* Sr14Ge3As12 [R3, no. 146]: ML-DFT (r2SCAN) mean lattice thermal conductivity with one isotope of each element at 300 K by the Boltzmann equation in r2SCAN 1.15 W/(m K)
* amorphous hafnium zirconium titanium oxide (Hf0.71Zr0.22Ti0.07O2): ML-r2SCAN with HSE06's shift (remark: a learned potential made the glass; this method failed a lab check) predicted Tauc gap 4.56 eV
* ScZr3Sn2C2 [P3m1, no. 156]: ML-DFT (r2SCAN) plasma frequency 4.21 eV
* RbKLi2S2 [P4mm, no. 99]: ML-r2SCAN+rVV10 formation energy -1.43 eV/atom
* monolayer MoSSe (Se side down) in contact with VS2: ML-r2SCAN+rVV10 unrelaxed work of separation 0.35 J/m²
* Cs2HgSnS4 [P21/c]: ML-r2SCAN+rVV10 hole mass 3.16 m_e
* full-Heusler LiRhGa2, (1 1 1) face: ML-DFT (r2SCAN) work function 3.47 eV
* Ag0.5K0.5TaO3/LaLu0.25Al0.75O3 heterojunction, strained to YGa0.25Lu0.75O3 (001): an ML model of a dielectric-dependent hybrid + SOC (remark: this method failed a lab check) electron barrier from the first layer into the second 2.51 eV